# ML estimates

Within ML-r2SCAN+U, trigonal Rb2Na5AsCo6W4O22 (space group P3) is found to have a lead of parallel spins over the best other order of -27 meV per magnetic atom.

Within ML-r2SCAN, Li2La2SiGeO8 (space group Cmm2) is found to have a highest polar longitudinal frequency of 1008 cm-1.

A (10-10)-oriented surface of hexagonal Lu4HfBe3O11 (space group P-62m) was studied in ML-r2SCAN, where its estimated gap at face equals 3.9 eV.

Gd3AlTeS3O6 (space group Cm) was studied in ML-r2SCAN, where its longitudinal sound speed equals 4.9 km/s.